Machine-learning estimates, not calculations

## monoclinic MoO2(010) grown on ScPd3(100)
ML-estimated r2SCAN+rVV10 results
work of separation: 2.47 J/m²

## Ca(111) on KTaO3(110) (cubic perovskite structure)
ML-estimated r2SCAN+rVV10 results
remark: this method failed a lab check: a work of adhesion's change between two substrates
work of separation: 1.42 J/m²

## LiPb(11-20) grown on ZrSi2(001)
ML-estimated r2SCAN+rVV10 results
work of separation: 1.32 J/m²

## Re(0001)/ZrO2-terminated BaZrO3(001)
ML-estimated r2SCAN+rVV10 results
remark: this method failed a lab check: a work of adhesion's change between two substrates
work of separation: 1.42 J/m²